## Er3NbTi3O13 (space group R3, rhombohedral)
ML-r²SCAN results
remark: without LO-TO splitting
highest phonon wavenumber at q = 0 (without LO–TO splitting): 815 1/cm